Surrogate-model predictions

[ML-predicted r2SCAN+rVV10] Pt(111) on TiAl-ended Ti3AlN(001) (antiperovskite structure) (remark: this method has passed no lab check, and failed one on pairs that react): separation work = 5 J m⁻²
[ML-predicted r2SCAN+rVV10] cubic Nb3Al2C(100)/orthorhombic Pt2Ge3(201) junction: ideal work of separation (W_sep) = 3.1 J m⁻²
[ML-predicted r2SCAN+rVV10] Hf(0001) bonded to YSi(111) (remark: this method has passed no lab check, and failed one on pairs that react): separation work = 2.8 J m⁻²
[ML-predicted r2SCAN+rVV10] D022 NbGa3(001)/monoclinic BiVO4(010) junction (remark: this method failed a lab check: work of separation): ideal work of separation (W_sep) = 1.4 J m⁻²
[ML-predicted r2SCAN+rVV10] cubic NbN(100)/trirutile ZnSb2O6(100) junction (remark: this method failed a lab check: work of separation): ideal work of separation (W_sep) = 2.8 J m⁻²
[ML-predicted r2SCAN+rVV10] tetragonal NbP(001)/orthorhombic ZrSi(010) junction: ideal work of separation (W_sep) = 3.9 J m⁻²
[ML-predicted r2SCAN+rVV10] Ce(001) on Ta-ended TaN(10−11) (tungsten carbide structure) (remark: this method has passed no lab check, and failed one on pairs that react): separation work = 3.2 J m⁻²
[ML-predicted r2SCAN+rVV10] P4/nmm ZrS(001) on I41/amd Zr9S2(001): ideal work of separation (W_sep) = 1.9 J m⁻²